{"compound": "tetragonal Ba4Sb2O(001)/tetragonal CaO2(001)", "method": "ML-r²SCAN+rVV10 with HSE06 band edges", "barrier height for holes going from Ba4Sb2O to CaO2 [eV]": 3.2}